| Crystal | Symmetry | Case | Functional | Remark | Transition level above valence band (+1/0) [eV] |
|---|---|---|---|---|---|
| Hf3ZrS8 | R-3m | interstitial H | ML-HSE06 | further charges may be stable | 1.7 |
| Ge5Si11 | P1 | Sb on the Ge site | ML-DD-RSH-CAM | further charges may be stable | 1.0 |